1. Mn3Mo6PtSe2O20 in Cm, (1 0 1) face, from the bulk band edges: ML-r2SCAN+U ionization potential 6.0 eV
2. Ca3Fe2O5F2 in I4/mmm, (0 0 1) face, from the bulk band edges: ML-r²SCAN ionization potential 4.4 eV
3. Cs2SrPa2O7 in I4/mmm, (1 1 6) face, from the bulk band edges: ML-HSE06 ionization potential 5.1 eV
4. double perovskite Ca2FeTaO6, (0 1 0) face, from the bulk band edges: ML-r2SCAN+U ionization potential 6.9 eV
5. LaAuOSe in Cmme, (111) surface, from the bulk band edges: ML-HSE06 ionization potential 4.8 eV
6. Ag2CrTi2S6 in C2/m, (4 0 -1) face, from the bulk band edges: ML-r²SCAN ionization potential 5.5 eV
7. KCl in Fm-3m, (2 1 0) face, from the bulk band edges: ML-HSE06 ionization potential 7.2 eV
8. SrRuO4 in I4_1/a, (0 0 1) face, from the bulk band edges: ML-r²SCAN ionization potential 5.4 eV
9. Zr3Sn2As6W2O21 in P2_1/m, (3 1 0) face, from the bulk band edges: ML-HSE06 ionization potential 5.3 eV
10. Mg6Sn2Si in Immm, (0 0 1) face, from the bulk band edges: ML-r²SCAN ionization potential 3.9 eV
11. PdO2 in C2/m, (0 0 1) face, from the bulk band edges: ML-r²SCAN ionization potential 8.0 eV
12. AuCaMn2(HPO4)2(PO4) in C2/c, (1 1 0) face, from the bulk band edges: ML-r2SCAN+U ionization potential 5.7 eV